# Estimates from a network trained on simulations for materials that may not exist (not calculations)

Formula, Theory, Remark, Unrelaxed interfacial separation energy per unit area [J/m²]
amorphous HfO2–largely disordered CdTc interface, ML-DFT (r2SCAN), a learned potential made the glass, 1.16
amorphous HfO2–Cr3Pt interface, ML-DFT (r2SCAN), a learned potential made the glass, 2.76
amorphous HfO2–CrTc interface, ML-DFT (r2SCAN), a learned potential made the glass, 2.86
crystalline Mo3Ir on amorphous HfO2 with 7 O/nm² between them, ML-DFT (r2SCAN), a learned potential made the glass, 2.73
amorphous HfO2–Lu3Hf interface, ML-DFT (r2SCAN), a learned potential made the glass, 4.14
amorphous SiO2–CrAl interface, ML-DFT (r2SCAN), a learned potential made the glass, 0.66
Cu3Zn on amorphous HfO2, ML-DFT (r2SCAN), a learned potential made the glass, 1.15
"amorphous HfO2–crystalline Hf3ZrAg4 interface, with 7 interfacial O atoms per nm²", ML-DFT (r2SCAN), a learned potential made the glass, 3.93
Cu3Ga on amorphous SiO2, ML-DFT (r2SCAN), a learned potential made the glass, 0.21
"amorphous HfSiO4–AuSr interface, with 7 interfacial O atoms per nm²", ML-DFT (r2SCAN), a learned potential made the glass, 2.21
AlMo on amorphous HfSiO4, ML-DFT (r2SCAN), a learned potential made the glass, 1.15
amorphous SiO2–Tl3Nb interface, ML-DFT (r2SCAN), a learned potential made the glass, 0.09